Machine-learning estimates, not calculations

With ML-r2SCAN+rVV10, we obtain for R32 Ni3Se2(10-11) on Pa-3 RuTe2(100) (remark: this method failed a lab check: work of separation) a work per unit area to separate the interface into two free surfaces of 0.7 J m⁻². With ML-r2SCAN+rVV10, we obtain for I4/mmm Pt2Si(101) on Fm-3m Ni(110) a work per unit area to separate the interface into two free surfaces of 4 J m⁻². Calculations on AgYTe2 (101) covered by Sb2Te (0001) with ML-r2SCAN+rVV10 (remark: this method failed a lab check: work of separation) yield a work per unit area to separate the interface into two free surfaces of 0.4 J m⁻². With ML-r2SCAN+rVV10, we obtain for MgTi2O5 (110) covered by rhombohedral Ga2O3 (01-12) a work per unit area to separate the interface into two free surfaces of 1.3 J m⁻². Calculations on YRh2 (110) covered by ZrSi2 (001) with ML-r2SCAN+rVV10 yield a work per unit area to separate the interface into two free surfaces of 4 J m⁻². Calculations on VRh3 (100) covered by Ac (100) with ML-r2SCAN+rVV10 yield a work per unit area to separate the interface into two free surfaces of 3.3 J m⁻². With ML-r2SCAN+rVV10, we obtain for TmNiSb (100) covered by ThRh3 (100) (remark: this method failed a lab check: work of separation) a work per unit area to separate the interface into two free surfaces of 3.6 J m⁻². Calculations on PrMg (100) covered by Ag (111) with ML-r2SCAN+rVV10 yield a work per unit area to separate the interface into two free surfaces of 1.8 J m⁻².